A fitted model's guesses for real and hypothetical materials (not calculations).

AlMgLiP2 [#14], temperature: 300 by ML-r2SCAN → Tr(κ_L)/3 of the isotopically pure material at 300 K (BTE, r2SCAN functional) 6 W/(m K)
TcBa2KO6 [#14], 300 K by ML-r2SCAN → κ_lat without phonon-isotope scattering 1.1 W/(m K)
Ca2GeSnO6 [#14], 300 K by ML-r2SCAN → κ_lat without phonon-isotope scattering 7 W/(m K)
Zn3SiO4F2 [#62], 300 K by ML-r²SCAN+U → κ_lat without phonon-isotope scattering 3 W/(m K)
Pd4TiZr2Sb4 [#121], temperature: 300 by ML-r2SCAN → Tr(κ_L)/3 of the isotopically pure material at 300 K (BTE, r2SCAN functional) 8 W/(m K)
BiCo12GaNb10As10 [#167], 300 K by ML-r2SCAN → κ_lat without phonon-isotope scattering 10 W/(m K)
CuNi2O3 [Cc], temperature: 300 by ML-r2SCAN → Tr(κ_L)/3 of the isotopically pure material at 300 K (BTE, r2SCAN functional) 12 W/(m K)
Hg2SnS4 [I-42m], temperature: 300 by ML-r²SCAN+rVV10 → Tr(κ_L)/3 of the isotopically pure material at 300 K (BTE, r2SCAN functional) 0.7 W/(m K)